Estimates, from a fitted model

For each compound: ML-estimated total thermal conductivity [W/mK]; ML-estimated volume per atom [Å³]
K₀.₀₁LiF₀.₉₉ is 10.9, 8.35
Tl₂SeS₃ is 0.61, 26.4
trigonal GaInTi₃ (P-3) is 4.43, 17.81
cubic LiBrO₃ (P2₁3) is 1.43, 13.33
GeTe0.7Se0.3 is 1.09, 26.0
BiAuSI₂ is 0.388, 31.5
AgYLi₂ is 32.6, 21.0
Mg₇K₂As₄I₆ is 1.36, 31.1
TlP (Pm-3m) is 11.7, 24.9
SiBaAg₂Se₄ is 0.469, 25.8
Ga₂S₅ is 2.31, 22.1
Al₃CaCsF₁₂ is 1.98, 13.27
KSe3 is 0.98, 29.5
CoSr₅Sb₂ is 0.83, 34.6
NiAg2B4H2N4O is 3.18, 10.75
LiSrCl₃ is 1.16, 23.1